Machine-learning estimates, not calculations

1. o-HfO2 [Pca21], Lu on Hf's site next to Sr on Hf's site: estimated HSE06 defect-pair binding energy for Lu_Hf(0) + Sr_Hf(+1) → Lu_Hf–Sr_Hf(+1) 0.41 eV
2. monoclinic ZrO2 [P21/c], Al occupying one Zr site with one N atom in an interstitial position as its nearest neighbour: estimated HSE06 binding energy (positive if they attract) (between neutral defects) 2.89 eV
3. SiC [P63mc], Cd migration by the interstitial mechanism, 4H, charge +2: ML-r2SCAN migration energy 1.29 eV